Formula; Space group; Case; Functional; Remark; Result
TiZrO2F4; Cmme; -; ML-HSE; -; energy of formation -3.62 eV per atom
film of rhombohedral Sb(01-15) on fcc Cu(100), fit 4; -; -; ML-r2SCAN+rVV10; this method failed a lab check; work of separation 1.57 J/m²
Pt2CuBi4; #63; -; ML-r2SCAN+rVV10; -; plasma frequency 3.98 eV
MgSnAsP; I212121; Ga on Mg's site; ML-DD-RSH-CAM; further charges may be stable; transition level above valence band (0/-1) 1.98 eV
RbPt2S3; #166; As_S center; ML-HSE; further charges may be stable; transition level above valence band (0/-1) 1.09 eV
Sr(001)/V-terminated A15-structured V3Si(111) stack; -; -; ML-r2SCAN+rVV10; this method failed a lab check; work of separation 1.70 J/m²
Nb3GeC; #25; (015) face; ML-r²SCAN; -; work function 4.00 eV
K6CdBr8; #225; -; ML-r2SCAN+rVV10; -; hole mass 8.2 m_e
CrMn2Pt9; #123; (112) face; ML-r²SCAN; -; work function 5.16 eV
Cd4TeSe3; R3m; F on Te's site, in the growth that favours it most; ML-r2SCAN+rVV10 with HSE06 band edges; further charges may be stable; formation energy with Fermi level in mid gap 0.60 eV
PrCd3; #225; (331) face; ML-GGA-PBEsol; -; work function 3.77 eV
Sr2Lu2O5; Ima2; -; ML-r²SCAN; -; electronic permittivity 3.61
tetragonal BiOF(001)/cubic ZnSe(110) heterojunction; -; -; ML-r2SCAN+rVV10 with HSE06 band edges; -; valence offset (film less substrate) -2.55 eV
a-As18S52Sb7Si4Te19; -; -; ML-r2SCAN+D3; a learned potential made the glass; formation energy -0.10 eV/atom
Ag(001)/SiO2(110) (rutile type) stack; -; -; ML-r2SCAN+rVV10 with HSE06 band edges; -; electron barrier 3.09 eV
Sb12P3Se14S7; #164; -; ML-r2SCAN+rVV10; -; energy of formation -0.21 eV per atom
In0.3125Ga0.6875As0.25Sb0.75/Al0.5625Ga0.4375As0.25Sb0.75 heterostructure, (001) orientation, at the in-plane lattice constant of InP; -; -; ML-HSE06 + spin-orbit coupling; this method failed a lab check; hole barrier from the first layer into the second 0.36 eV
Sr3AsN; Pnma; C on As's site; ML-r2SCAN with HSE06 band edges; further charges may be stable; transition level above valence band (0/-1) 1.02 eV
Pnma InSbS3(001) on R-3m RbSmO2(0001); -; -; ML-r2SCAN+rVV10 with HSE06 band edges; 4f levels left out; valence offset (film less substrate) -1.40 eV
a-As13Ga5S82; -; -; ML-HSE; a learned potential made the glass; estimated gap without tail states 2.70 eV
Fm-3m Pd(111) on P4/nmm AgLaOS(001); -; -; ML-r2SCAN+rVV10; this method failed a lab check; work of separation 2.00 J/m²
FrCa2Nb3O10; #123; -; ML-HSE; -; estimated band gap 2.97 eV
TmNb2In; Fm-3m; (110) surface; an ML model of the study of adsorption in HSE06+D4 (starting from r2SCAN+rVV10's structures); -; adsorption energy of H by HSE06+D4 -1.23 eV
CaZn6Sn4Te3O21; #194; Zn vacancy hopping, ion charge: 2, path: the easiest; ML-r2SCAN on a learned potential's paths; -; migration barrier 1.29 eV